1. Bi2Se2S (Pnma), P on Se's site, in the growth that favours it most: ML-r2SCAN+rVV10 with HSE06 band edges (remark: further charges may be stable) formation energy with the Fermi level at midgap 0.8 eV
2. hexagonal KMgV3O9 (P-6c2), Mg interstitial (Mg_i), optimal growth conditions for forming the defect: ML-r2SCAN with HSE06 band edges (remark: further charges may be stable) formation energy with the Fermi level at midgap 0.3 eV
3. monoclinic terbium diselenide (P2_1/c), Se antisite on the Tb site (Se_Tb), optimal growth conditions for forming the defect: ML-r2SCAN+rVV10 with HSE06 band edges (remark: further charges may be stable) formation energy with the Fermi level at midgap 1.4 eV
4. orthorhombic WMoS4 (Cmm2), Cr dopant on a Mo site (Cr_Mo), optimal growth conditions for forming the defect: ML-r2SCAN+rVV10 with HSE06 band edges (remark: further charges may be stable) formation energy with the Fermi level at midgap 1.0 eV
5. monoclinic Ba3Nb2V6Mo2O26 (C2/m), vanadium vacancy (Vac_V), optimal growth conditions for forming the defect: ML-r2SCAN with HSE06 band edges (remark: further charges may be stable) formation energy with the Fermi level at midgap 3.3 eV
6. wurtzite-stannite Cu2CdSiSe4, In dopant on a Si site (In_Si), optimal growth conditions for forming the defect: ML-r2SCAN with HSE06 band edges (remark: further charges may be stable) formation energy with the Fermi level at midgap 0.5 eV
7. orthorhombic BaCaMgP2 (Cmc2_1), Ca interstitial (Ca_i), optimal growth conditions for forming the defect: ML-r2SCAN+rVV10 with HSE06 band edges (remark: further charges may be stable) formation energy with the Fermi level at midgap 0.6 eV
8. tetragonal Ca4GeS5 (I4), Ni dopant on a Ge site (Ni_Ge): an ML model of the study of a defect (r2SCAN+rVV10, against HSE06's band edges) (remark: further charges may be stable) defect formation energy (DFE) with E_F at the center of the band gap, under defect-favoring growth conditions 0.8 eV
9. monoclinic Ag2Ga2SeS3 (C2), Ge dopant on a S site (Ge_S), optimal growth conditions for forming the defect: ML-r2SCAN with HSE06 band edges (remark: further charges may be stable) formation energy with the Fermi level at midgap 1.9 eV
10. rhombohedral ZnInPSe (R3m), Cr dopant on an In site (Cr_In), optimal growth conditions for forming the defect: ML-r2SCAN+rVV10 with HSE06 band edges (remark: further charges may be stable) formation energy with the Fermi level at midgap 1.5 eV
11. cubic Ba6CaTi8BeO24 (Im-3m), O interstitial (O_i), optimal growth conditions for forming the defect: ML-r2SCAN with HSE06 band edges (remark: further charges may be stable) formation energy with the Fermi level at midgap 2.5 eV
12. orthorhombic Ca2HgSeS2 (Cmc2_1), Ga at an interstitial site (Ga_i): an ML model of the study of a defect (r2SCAN+rVV10, against HSE06's band edges) (remark: further charges may be stable) defect formation energy (DFE) with E_F at the center of the band gap, under defect-favoring growth conditions 1.7 eV
13. MgZnGe2As4 (I-4), interstitial Ag: an ML model of the study of a defect (r2SCAN+rVV10, against HSE06's band edges) (remark: further charges may be stable) defect formation energy (DFE) with E_F at the center of the band gap, under defect-favoring growth conditions 1.6 eV
14. hexagonal beryllium monoxide (P6_3mc), Ag at an interstitial site (Ag_i): an ML model of the study of a defect (r2SCAN, against HSE06's band edges) (remark: further charges may be stable) defect formation energy (DFE) with E_F at the center of the band gap, under defect-favoring growth conditions 8.6 eV
15. In3AlAs4 (P-43m), Be on Al's site, in the growth that favours it most: ML-r2SCAN+rVV10 with HSE06 band edges (remark: further charges may be stable) formation energy with the Fermi level at midgap 0.4 eV
16. tetragonal Sr2HfO4 (I4/mmm), H dopant on an O site (H_O), optimal growth conditions for forming the defect: ML-r2SCAN with HSE06 band edges (remark: further charges may be stable) formation energy with the Fermi level at midgap 0.0 eV